Estimates for ideal, clean interfaces

SrAs (101̄0) with a Zn₂SnO₄ (100) [spinel (110)] overlayer was studied in surrogate r2SCAN+rVV10, where its ideal work of separation equals 2.51 J/m².

Within surrogate r2SCAN+rVV10, NaN₃ (011̄2) with a TiB₂ (0001) overlayer (remark: this method failed a lab check: work of separation) is found to have an ideal work of separation of 1.29 J/m².